Q: What does ML-r2SCAN give for a neutral N vacancy in ThNAt (P4/nmm, No. 129) (N-rich conditions)?
A: The formation energy E_f is 4.5 eV.

Task: estimate the ML-r2SCAN result for a neutral O vacancy in trirutile NiTa₂O₆ (O-rich conditions).
Answer: formation energy E_f 6.1 eV

Q: What does ML-r2SCAN give for a neutral O vacancy in Fe7SbO16 (Immm) (O-rich)?
A: The formation energy E_f is 0.8 eV.

Task: estimate the ML-r2SCAN result for a neutral Te vacancy in Ca₅Pd₂Te (I4/mcm, No. 140) (Te-rich conditions).
Answer: formation energy E_f 3.9 eV

Q: What does ML-r2SCAN+rVV10 give for a neutral Se vacancy in Bi₄BaSe₇ (P3̄m1, No. 164) (Se-rich conditions)?
A: The formation energy E_f is 1.9 eV.

Q: What does ML-r2SCAN+U give for a neutral O vacancy in Ba₂EuNpO₆ (P1̄, No. 2) (O-rich conditions)?
A: The formation energy E_f is 4.4 eV.

Q: What does ML-r2SCAN give for a neutral O vacancy in Rb₅OIBr₂ (Immm, No. 71) (O-rich conditions)?
A: The formation energy E_f is 3.5 eV.

Q: What does ML-r2SCAN+rVV10 give for a neutral O vacancy in CdC6H6O6N2·5H2O (C2/c) (O-rich)?
A: The formation energy E_f is 3.1 eV.

Q: What does ML-r2SCAN give for a neutral Se vacancy in Hf₂Se₅ (P2₁/m, No. 11) (Se-rich conditions)?
A: The formation energy E_f is 0.7 eV.

Task: estimate the ML-r2SCAN result for a neutral Ca vacancy in Ca₂Pd₁₀H (Cmm2, No. 35) (Ca-rich conditions).
Answer: formation energy E_f 4.5 eV

Q: What does ML-r2SCAN give for a neutral Sc vacancy in Y3Sc2B3O12 (Ia-3d) (Sc-rich)?
A: The formation energy E_f is 15.0 eV.

Task: estimate the ML-r2SCAN+rVV10 result for a neutral Te vacancy in NaBiTeSe (P2₁/m, No. 11) (Te-rich conditions).
Answer: formation energy E_f 2.0 eV

Task: estimate the ML-r2SCAN result for a neutral C vacancy in ScTiC₂ (P6₃/mmc, No. 194) (C-rich conditions).
Answer: formation energy E_f 0.1 eV

Q: What does ML-r2SCANh give for a neutral O vacancy in CaTiO₃ (Cmcm, No. 63) (O-rich conditions)?
A: The formation energy E_f is 5.4 eV.

Task: estimate the ML-r2SCAN result for a neutral Os vacancy in Ba4RuOs (Immm) (Os-rich).
Answer: formation energy E_f 0.4 eV

Q: What does ML-r2SCAN+rVV10 give for a neutral Te vacancy in SnTe₂ (I4̄2d, No. 122) (Te-rich conditions)?
A: The formation energy E_f is 0.9 eV.